Compound; Symmetry; Theory; Result
MnSe2S5; Pbcn; ML-r2SCAN+U; valence band DOS mass 2.29 mₑ
Zr4Ru5Ga; P4/mmm; ML-r2SCAN+rVV10; ε″ (interband, 3 eV) 21.3
La4YTe7; I213; ML-r2SCAN+rVV10; total density of states (TDOS) at EF 0.403 per eV per atom
HfZr2Ga4; I4/mmm; ML-r²SCAN; elastic stiffness C12 108 GPa